Estimates, from a fitted model

# ML-estimated volume per atom [Å³ per atom]; ML-estimated thermal conductivity λ [W m⁻¹ K⁻¹]; ML-estimated shear modulus μ [GPa]
tetragonal barium calcium scandium oxide (Ba₂CaSc₂O₆) [I4/mmm] is 15.5, 2.32, 58
Er₃Tl₃Ag₄GeSe₁₃ is 25, 0.432, 16.8
Pd5Si3 is 14.1, 20.5, 52
tetragonal zirconium tin mercury telluride (ZrSnHg₂Te₂) [I4̄2d] is 28, 0.59, 19.1
hexagonal intermetallic GaInRh [P6̄2m] is 17.2, 22.6, 54
indium molybdenum tungsten oxide (InMoWO₆) is 12.0, 4.73, 71
Cs₂ZnOsC₅.₉N₆O₀.₁ is 19.0, 1.56, 17.4
cesium europium bromide (Cs₃EuBr₆) is 43, 0.72, 5.5